Q: What does ML-r2SCAN with hybrid band edges give for a GaN channel with an ErBO3 dielectric (remark: a learned potential made the glass; this method failed a lab check; 4f levels left out)?
A: The electron barrier is 2.79 eV.

Task: estimate the ML-r2SCAN with hybrid band edges result for a Si3Ge channel with a B0.6Tm0.4O1.5 dielectric (remark: a learned potential made the glass; this method failed a lab check; 4f levels left out).
Answer: electron barrier 2.76 eV

Q: What does ML-r2SCAN with hybrid band edges give for amorphous Si0.9Al0.1O1.19N0.51 on GaAs (remark: a learned potential made the glass; this method failed a lab check)?
A: The electron barrier is 3.32 eV.

Q: What does ML-r2SCAN with hybrid band edges give for a single-layer MoSe2 channel with a ZrO1.45N0.36 dielectric (remark: a learned potential made the glass; this method failed a lab check)?
A: The electron barrier is 1.26 eV.

Q: What does ML-r2SCAN with hybrid band edges give for a single-layer MoS2 channel with an Al0.6Si0.4O1.7 dielectric (remark: a learned potential made the glass; this method failed a lab check)?
A: The electron barrier is 2.48 eV.

Q: What does ML-r2SCAN with hybrid band edges give for a Si channel with a Ta2Zr2O9 dielectric (remark: a learned potential made the glass; this method failed a lab check)?
A: The electron barrier is 0.82 eV.

Task: estimate the ML-r2SCAN with hybrid band edges result for a single-layer MoS2 channel with a Lu0.9Be0.1O1.5 dielectric (remark: a learned potential made the glass; this method failed a lab check).
Answer: electron barrier 3.28 eV

Q: What does ML-r2SCAN with hybrid band edges give for amorphous Nb0.6Zr0.4O2.3 on GaN (remark: a learned potential made the glass; this method failed a lab check)?
A: The electron barrier is 0.90 eV.

Task: estimate the ML-r2SCAN with hybrid band edges result for a 4H-SiC channel with an Y0.9Hf0.1O1.13N0.28 dielectric (remark: a learned potential made the glass; this method failed a lab check).
Answer: electron barrier -0.14 eV

Task: estimate the ML-r2SCAN with hybrid band edges result for a single-layer MoS2 channel with a Sc0.8B0.2O1.5 dielectric (remark: a learned potential made the glass; this method failed a lab check).
Answer: electron barrier 2.80 eV

Task: estimate the ML-r2SCAN with hybrid band edges result for amorphous Ti0.5Y0.5O1.27N0.32 on GaSb (remark: a learned potential made the glass; this method failed a lab check).
Answer: electron barrier 1.28 eV

Task: estimate the ML-r2SCAN with hybrid band edges result for a Ge channel with an YO1.09N0.27 dielectric (remark: a learned potential made the glass; this method failed a lab check).
Answer: electron barrier 1.84 eV

Q: What does ML-r2SCAN with hybrid band edges give for a 4H-SiC channel with a Ti0.7La0.3O1.59N0.18 dielectric (remark: a learned potential made the glass; this method failed a lab check)?
A: The electron barrier is -0.44 eV.

Task: estimate the ML-r2SCAN with hybrid band edges result for amorphous Al0.6Y0.4O1.5 on InP (remark: a learned potential made the glass; this method failed a lab check).
Answer: electron barrier 2.72 eV

Task: estimate the ML-r2SCAN with hybrid band edges result for amorphous LaLuO3 on Ge (remark: a learned potential made the glass; this method failed a lab check).
Answer: electron barrier 2.82 eV

Task: estimate the ML-r2SCAN with hybrid band edges result for a 4H-SiC channel with a Ga0.8La0.2O1.5 dielectric (remark: a learned potential made the glass; this method failed a lab check).
Answer: electron barrier -0.52 eV

Q: What does ML-r2SCAN with hybrid band edges give for a Si channel with a Hf0.8Ta0.2O2.1 dielectric (remark: a learned potential made the glass; this method failed a lab check)?
A: The electron barrier is 1.24 eV.

Task: estimate the ML-r2SCAN with hybrid band edges result for a GaN channel with a P0.8Be0.2O2.2 dielectric (remark: a learned potential made the glass; this method failed a lab check).
Answer: electron barrier 4.83 eV

Q: What does ML-r2SCAN with hybrid band edges give for a single-layer WS2 channel with a Si0.8Sm0.2O1.16N0.5 dielectric (remark: a learned potential made the glass; this method failed a lab check; 4f levels left out)?
A: The electron barrier is 2.15 eV.

Task: estimate the ML-r2SCAN with hybrid band edges result for a GaN channel with a Hf0.8Si0.2O1.2 dielectric (remark: a learned potential made the glass; this method failed a lab check).
Answer: electron barrier 1.89 eV

Task: estimate the ML-r2SCAN with hybrid band edges result for a Si channel with a Lu0.8Hf0.2O1.6 dielectric (remark: a learned potential made the glass; this method failed a lab check).
Answer: electron barrier 1.70 eV

Task: estimate the ML-r2SCAN with hybrid band edges result for a 4H-SiC channel with a Si0.6Hf0.4O1.71N0.19 dielectric (remark: a learned potential made the glass; this method failed a lab check).
Answer: electron barrier 1.83 eV

Q: What does ML-r2SCAN with hybrid band edges give for a Si channel with a Si0.6Be0.4O0.97N0.42 dielectric (remark: a learned potential made the glass; this method failed a lab check)?
A: The electron barrier is 2.41 eV.

Q: What does ML-r2SCAN with hybrid band edges, after melting in r2SCAN give for a Si channel with a Hf0.8Al0.2O1.9 dielectric (remark: this method failed a lab check)?
A: The electron barrier is 1.56 eV.

Q: What does ML-r2SCAN with hybrid band edges give for a SiGe channel with a B0.6Ti0.4O1.7 dielectric (remark: a learned potential made the glass; this method failed a lab check)?
A: The electron barrier is 1.20 eV.

Task: estimate the ML-r2SCAN with hybrid band edges result for a GaN channel with a P0.7Ba0.3O0.82N0.35 dielectric (remark: a learned potential made the glass; this method failed a lab check).
Answer: electron barrier 3.08 eV

Task: estimate the ML-r2SCAN with hybrid band edges result for amorphous Ti0.9Zn0.1O1.38N0.35 on monolayer MoS2 (remark: a learned potential made the glass; this method failed a lab check).
Answer: electron barrier 0.45 eV

Q: What does ML-r2SCAN with hybrid band edges give for an InAs channel with a Sc0.9Si0.1O1.55 dielectric (remark: a learned potential made the glass; this method failed a lab check)?
A: The electron barrier is 3.53 eV.

Q: What does ML-r2SCAN with hybrid band edges give for amorphous Zr0.8Ca0.2O1.8 on 4H-SiC (remark: a learned potential made the glass; this method failed a lab check)?
A: The electron barrier is 0.33 eV.

Task: estimate the ML-r2SCAN with hybrid band edges result for an InGaSb2 channel with a TixZr1−xO2 (x = 0.6) dielectric (remark: a learned potential made the glass; this method failed a lab check).
Answer: electron barrier 1.67 eV

Task: estimate the ML-r2SCAN with hybrid band edges result for a GaN channel with a Lu0.6Si0.4O1.46N0.16 dielectric (remark: a learned potential made the glass; this method failed a lab check).
Answer: electron barrier 2.35 eV

Task: estimate the ML-r2SCAN with hybrid band edges result for a single-layer WSe2 channel with an Al0.9Ta0.1O1.37N0.15 dielectric (remark: a learned potential made the glass; this method failed a lab check).
Answer: electron barrier 1.31 eV